# Machine-learning estimates for materials that may not exist

ML-r2SCAN run on ZrGa2 in contact with diamond(110) finished: interfacial energy per unit area (γ_int) = 3.75 J/m²
ML-r2SCAN run on CrB in contact with InAs(100) finished: interfacial energy per unit area (γ_int) = 2.07 J/m²